Surrogate-model predictions for real and hypothetical materials (not simulated directly):

[ML-r2SCAN] CoSi2/Cd2SeTe(001) contact: interface energy = 1.58 J m⁻²